Within ML-DD-r2SCANH with spin-orbit coupling, Li2MgNb4O8 (P2/m) is found to have an estimated electronic band gap of 2.34 eV.

Within ML-HSE06 + SOC, the junction between InP0.4375As0.5625 and AlAs (substrate: GaAs(001)) (remark: this method failed a lab check) is found to have a valence-band offset (InAs0.5625P0.4375 minus AlAs) of 0.65 eV.